formula & space group & theory & volume [Å³ per atom] \\
\hline
Y6Cu5 & Immm & ML-r²SCAN & 22.5 \\